H1 S1 Se1 Ta1 (R3m, No. 160) by ML-r2SCAN+rVV10 → E_form -0.91 eV per atom
Pt(111)/Sr2Si(100) by ML-r2SCAN+rVV10 with HSE06 band edges (remark: this method failed a lab check) → electron injection barrier 0.34 eV
TiAlN2(001) [rock salt (100)] grown on CoPt(001) by ML-r2SCAN+rVV10 (remark: this method failed a lab check) → work per unit area to separate the interface into two free surfaces 3.50 J m⁻²
Cu(001) on Mo2C(101) (ζ-Fe2N structure) by ML-r2SCAN+rVV10 (remark: this method failed a lab check) → reversible work per unit area to separate the interface into two free surfaces 3.38 J m⁻²
La1 Pt1(010) (Cmcm, No. 63) by ML-DFT (r2SCAN) → work function φ 2.49 eV
Pn-3m SiC2N4(110) on P63/mmc WS2(0001) by ML-r2SCAN+rVV10 with HSE06 band edges → valence-band edge of SiC2N4 above that of WS2 -2.26 eV
TiVSe4 bilayer by ML-r2SCAN+rVV10 (remark: this method failed a lab check) → energy per unit area required to separate the layers 0.349 J m⁻²
I1 O1 Y1 (P4/nmm, No. 129) by ML-r2SCAN+rVV10 → hole effective mass mp* 0.85 m0
Co17 Mg12 Pt6 Rh3 Th2 (R-3m, No. 166) by ML-DFT (r2SCAN) → predicted VBM–CBM gap 0.00 eV
Mg1 S2 Zn1 (Pmc21, No. 26), substitutional Co impurity at the Mg site by ML-r2SCAN with HSE06 band edges (remark: further charges may be stable) → (+/0) thermodynamic transition level above the valence band edge 0.48 eV
TmFe6Al6 (I4/mmm) by ML-DFT (r2SCAN) → Drude plasma frequency 3.23 eV
amorphous silicon boron magnesium oxide (B/(Si+B+Mg) = 0.38, Mg/(Si+B+Mg) = 0.08) by ML-DFT (r2SCAN) (remark: a learned potential made the glass) → static dielectric constant 4.04
SrNiPdBi2 (P4/nmm), neutral Bi vacancy, Bi-rich by ML-DFT (r2SCAN) → defect formation enthalpy ΔHf 1.36 eV
Li1 Mg1 P1 (P4/nmm, No. 129), Mg on the P site by ML-r2SCAN with HSE06 band edges (remark: further charges may be stable) → (0/-) thermodynamic transition level above the valence band edge 1.71 eV
In2 Pd1 Pt3 Se6 (P-3m1, No. 164) by ML-r2SCAN+rVV10 → shear modulus 28.9 GPa
In2 Sb3 Sn2 (R-3m, No. 166) by ML-DFT (r2SCAN) → Drude plasma frequency 5.02 eV